# A fitted model's guesses for possibly hypothetical materials (not first-principles results)

With ML-r²SCAN, we obtain for crystalline TaHfC2 on amorphous Al2O3 with 7 O/nm² between them (remark: a learned potential made the glass) a unrelaxed work of separation of 1.7 J/m².